Estimates from a network trained on simulations for possibly hypothetical materials (not first-principles results):

crystal; theory; remark; modulus of elasticity [GPa]
non-crystalline Ga–Te–S (37 at.% Ga, 11 at.% Te and 52 at.% S); ML-r²SCAN+rVV10; a learned potential made the glass; 37.4
amorphous Fe67P18Si9B6; ML-r²SCAN; "a learned potential made the glass; the modulus is about 15% above a fully relaxed glass's"; 157